Estimates for ideal, clean interfaces

Compound & Method & Remark & Work per unit area to separate the interface into two free surfaces [J/m2] \\
\hline
film of Pd(111) on KInTe$_{2}$(110) & ML-predicted r2SCAN+rVV10 & this method failed a lab check: work of separation & 1.8 \\